Properties predicted by machine learning for possibly hypothetical materials (not calculations):

Task: estimate the ML-r2SCAN meta-GGA result for Cs2O3Te in P-3m1, trigonal.
Answer: hole polaron coupling constant (Froehlich alpha) 10.3

Q: What does ML-r2SCAN+U give for BaMnO8S2 in Aem2, orthorhombic?
A: The inverse volume compressibility is 47 GPa.

Task: estimate the ML-r2SCAN+U and HSE06 result for As2O7PdRu in P1, triclinic.
Answer: wavenumber ν̃ of the most intense IR line 719 cm⁻¹

Q: What does ML-r2SCAN+rVV10 with HSE06 band edges give for the PdCu3(100)/CaS(100) contact (remark: this method failed a lab check)?
A: The φBp is 2.45 eV.

Q: What does ML-r2SCAN meta-GGA give for Cu3Ge6Pt5Rh in C2/m, monoclinic?
A: The elastic constant C44 is 53.0 GPa.

Q: What does ML-r2SCAN meta-GGA give for Mo6NbPd5 in Immm, orthorhombic?
A: The interband part of Im ε(ω) at a photon energy of 0.5 eV is 104.

Task: estimate the ML-r2SCAN meta-GGA result for EuCaLa2Ir in I4/mmm.
Answer: imaginary dielectric function ε2(633 nm) 13.3

Task: estimate the ML-r2SCAN meta-GGA result for Co4Hf2HoSi4 in Immm, orthorhombic.
Answer: longitudinal sound velocity vL 5.89 km s⁻¹

Q: What does ML-r2SCAN+U give for Ca2O6WY in R-3, rhombohedral?
A: The TD is 488 K.

Task: estimate the ML-r2SCAN meta-GGA result for Bi5N3O2 in Immm, orthorhombic.
Answer: density of states at the Fermi level 0.173 per eV per atom

Task: estimate the ML-r2SCAN meta-GGA result for MgMoO4 in P-4, tetragonal.
Answer: minimum phonon thermal conductivity 0.626 W m-1 K-1

Q: What does ML-r2SCAN meta-GGA give for CuSSe in Pmn2_1, orthorhombic?
A: The ρλ product along the best axis is 11.9 ×10⁻¹⁶ Ω m².